Estimates, from a fitted model

Columns: ML-estimated band gap [electron-volts]; ML-estimated highest phonon frequency [cm-1]; ML-estimated bulk modulus B [GPa]; ML-estimated Debye temperature [K]
PdSnTi, 0.46, 220, 120, 340
MgAlBO3Cl2, 7.47, 1500, 45, 390
AsH8N4F, 5.32, 3200, 17, 320
Li2MgSiS4, 4.24, 540, 47, 380
TiMn3MoO7, 1.76, 700, 140, 470
Li2Nb2Ge3O10, 3.49, 880, 80, 430
Ag2CaSnSe3S, 1.46, 320, 37, 170
P-3m1 BaMg5P0.24Sb3.76, 0.81, 280, 38, 250